Learned estimates of DFT results (not calculations):

Na(110) on Al2O3(100) (β-gallia structure) was studied in ML-r2SCAN+rVV10 (remark: this method failed a lab check), where its metal–substrate work of adhesion Wa (not exceeding 2σ_metal) equals 0.32 J/m^2.
the PtCoO2(11−20)/Ti(0001) interface was studied in ML-r2SCAN+rVV10 (remark: this method failed a lab check), where its metal–substrate work of adhesion Wa (not exceeding 2σ_metal) equals 4.8 J/m^2.
Within ML-r2SCAN+rVV10, the LiAlO2(100)/Zn(0001) interface (remark: this method failed a lab check) is found to have a metal–substrate work of adhesion Wa (not exceeding 2σ_metal) of 0.41 J/m^2.
Within ML-r2SCAN+rVV10, the PdCoO2(01−12)/Cr(110) interface (remark: this method failed a lab check) is found to have a metal–substrate work of adhesion Wa (not exceeding 2σ_metal) of 3.4 J/m^2.
Within ML-r2SCAN+rVV10, the Re-terminated ReB2(0001)/CuAu(101) interface (remark: this method failed a lab check) is found to have a metal–substrate work of adhesion Wa (not exceeding 2σ_metal) of 2.8 J/m^2.
Within ML-r2SCAN+rVV10, Pb(001) on TiO2(101) (rutile structure) (remark: this method failed a lab check) is found to have a metal–substrate work of adhesion Wa (not exceeding 2σ_metal) of 0.48 J/m^2.
Within ML-r2SCAN+rVV10, Na(110) on PbWO4(101) (scheelite structure) (remark: this method failed a lab check) is found to have a metal–substrate work of adhesion Wa (not exceeding 2σ_metal) of 0.41 J/m^2.
the TiSi(110)/Rh(001) interface was studied in ML-r2SCAN+rVV10 (remark: this method failed a lab check), where its metal–substrate work of adhesion Wa (not exceeding 2σ_metal) equals 4.9 J/m^2.
the AlF3(11−20)/Hf(0001) interface was studied in ML-r2SCAN+rVV10 (remark: this method failed a lab check), where its metal–substrate work of adhesion Wa (not exceeding 2σ_metal) equals 1.2 J/m^2.
the WO2(100)/Li(110) interface was studied in ML-r2SCAN+rVV10 (remark: this method failed a lab check), where its metal–substrate work of adhesion Wa (not exceeding 2σ_metal) equals 1.2 J/m^2.
Within ML-r2SCAN+rVV10, the TiB(210)/TiN(001) interface (remark: this method failed a lab check) is found to have a metal–substrate work of adhesion Wa (not exceeding 2σ_metal) of 2.3 J/m^2.
Within ML-r2SCAN+rVV10, the BAs(110)/Pd(111) interface (remark: this method failed a lab check) is found to have a metal–substrate work of adhesion Wa (not exceeding 2σ_metal) of 2.8 J/m^2.